The following values are all machine-learning estimates of the named functional's results, rather than calculations or measurements. Some random noise has been added.

If surrogate DFT-HSE06 is used for a substitutional Sn impurity at the Ti site complexed with a substitutional Al impurity at the Ti site in anatase TiO2 (I4_1/amd, #141), the resulting pairing energy (neutral pair from neutral constituents, positive = bound) is about 0.4 eV.
We report the surrogate r²SCAN+rVV10 work of adhesion (energy per area to part the interface into relaxed surfaces, leaving the impurity where the energy is lower) for W-ended tungsten carbide-structured tungsten carbide (0001) covered first with 0.43 ML of carbon and then with silver(111) (remark: this method has passed no lab check, and failed one on pairs that react) as about 2.49 J m-2.
For a system consisting of the molybdenum(110)/rock salt-structured zirconium nitride (110) stack with chlorine at 12.4 atoms per nm² between the layers (remark: not checked against measurements), the surrogate DFT-r2SCAN relaxed separation energy per unit area is about 1.8 J m-2.
What does surrogate DFT-HSE06 give for the Eb (energy released on pairing) for neutral pair from neutral constituents of Ga on Sn's site next to interstitial Au in rutile SnO2 (P42/mnm)? 1.77 eV.
Note on a defect pair of the W interstitial and substitutional Ga on the Sc site (W$_{\mathrm{i}}$–Ga$_{\mathrm{Sc}}$) in cubic Sc$_{2}$O$_{3}$: binding energy of the complex (neutral defects, energy cost of separating the pair) with surrogate DFT-HSE06 is 0.37 eV.
Evaluating the binding energy E$_{b}$ (neutral defects, energy released on pairing) for Sb on C's site next to interstitial B in C (Fd-3m) with surrogate DFT-HSE06 gives 2.53 eV.
For a substitutional Br impurity at the O site paired with a substitutional Br impurity at the O site in B4 ZnO, the binding energy of the complex (positive if bound) for neutral defects at the surrogate DFT-HSE06 level of theory is about -0.48 eV.
At the surrogate DFT-HSE06 level, the binding energy E_b (neutral pair from neutral constituents, positive if bound) for a Pt_Si-Se_Ge pair in zinc-blende SiGe (an ordered alloy) is about 1.83 eV.
